A fitted model's guesses for known or invented materials (not calculations):

Calculations on a Pt(111)/Zr(0001) stack, coincidence cell 3 with ML-r2SCAN+rVV10 yield a shortest film–substrate distance of 2.58 Å.

Calculations on the Pd-Li-Au compound PdLi6Au2 [Amm2, orthorhombic] with ML-r²SCAN yield a 400–700 nm absorption cross section per volume of a sphere in water in the small-particle limit of 32.8 μm²/μm³.